ML estimates for materials that may not exist (not first-principles results)

[ML-r2SCAN+rVV10] Fm-3m Ir(110) on Pm-3m Cu3Au(111), fit 2 (remark: this method failed a lab check): W_sep = 3.97 J/m2